| Crystal | Symmetry | Theory | Result |
|---|---|---|---|
| holmium dodecaboride | Fm-3m | ML-r2SCAN, quasi-harmonic to first order | average linear CTE at room temperature (r2SCAN) 4 10⁻⁶/K |
| Sr4Ca10MnNi3 | Cmce | ML-r2SCAN, quasi-harmonic to first order | average linear CTE at room temperature (r2SCAN) 18 10⁻⁶/K |
| Hf3Co2Rh4 | I41/amd | ML-r2SCAN, quasi-harmonic to first order | average linear CTE at room temperature (r2SCAN) 9 10⁻⁶/K |
| ZrTi2C2 | R-3m | ML-r²SCAN | mean linear CTE at room temperature 6 10⁻⁶/K |
| In4Zr3Ga16 | P4/mmm | ML-r2SCAN, quasi-harmonic to first order | average linear CTE at room temperature (r2SCAN) 18 10⁻⁶/K |
| Ra2Bi2O2Te3 | C2/m | ML-r2SCAN+rVV10, quasi-harmonic to first order | average linear CTE at room temperature (r2SCAN) 16 10⁻⁶/K |
| InAl3Sb4 | P-43m | ML-r2SCAN+rVV10 | mean linear CTE at room temperature 5 10⁻⁶/K |
| Cu2PS3 | Cmc21 | ML-r²SCAN | mean linear CTE at room temperature 12 10⁻⁶/K |
| Y6LiTe4 | Cmcm | ML-r2SCAN, quasi-harmonic to first order | average linear CTE at room temperature (r2SCAN) 14 10⁻⁶/K |
| LiCo4Si8 | Pm-3m | ML-r2SCAN, quasi-harmonic to first order | average linear CTE at room temperature (r2SCAN) 10 10⁻⁶/K |
| BaMn2V2O8 | I41/acd | ML-r²SCAN | mean linear CTE at room temperature 11 10⁻⁶/K |
| Ca9Pd | P63/mcm | ML-r²SCAN | mean linear CTE at room temperature 18 10⁻⁶/K |
| ZrV2Sn3 | Pmma | ML-r2SCAN, quasi-harmonic to first order | average linear CTE at room temperature (r2SCAN) 12 10⁻⁶/K |
| Sr3GeO5 | I4cm | ML-r²SCAN | mean linear CTE at room temperature 13 10⁻⁶/K |
| Ca2Ag7Al12 | P-6 | ML-r2SCAN, quasi-harmonic to first order | average linear CTE at room temperature (r2SCAN) 16 10⁻⁶/K |
| YSn2 | Cmcm | ML-r²SCAN | mean linear CTE at room temperature 14 10⁻⁶/K |
| Fe6Ga2N | P4/mmm | ML-r²SCAN | mean linear CTE at room temperature 12 10⁻⁶/K |
| Ba6SnMo2Os3O18 | P21/c | ML-r2SCAN, quasi-harmonic to first order | average linear CTE at room temperature (r2SCAN) 8 10⁻⁶/K |
| V2Co2Ni5 | P-1 | ML-r²SCAN | mean linear CTE at room temperature 11 10⁻⁶/K |
| Y4CO3 | P2/c | ML-r2SCAN, quasi-harmonic to first order | average linear CTE at room temperature (r2SCAN) 9 10⁻⁶/K |
| Zr3Sn5Ge2O20 | Fmm2 | ML-r2SCAN, quasi-harmonic to first order | average linear CTE at room temperature (r2SCAN) 4 10⁻⁶/K |
| Zr8GeH4O20 | Pmmm | ML-r2SCAN, quasi-harmonic to first order | average linear CTE at room temperature (r2SCAN) 6 10⁻⁶/K |
| CuGa3Sb2Se2 | P-4m2 | ML-r²SCAN | mean linear CTE at room temperature 8 10⁻⁶/K |
| RuAl15C8 | P3m1 | ML-r2SCAN, quasi-harmonic to first order | average linear CTE at room temperature (r2SCAN) 7 10⁻⁶/K |